Surrogate-model predictions

{"compound": "face-centered cubic Au(100)/cubic Fe(111)", "method": "ML-predicted r2SCAN+rVV10", "ideal work of separation [J/m²]": 3.34}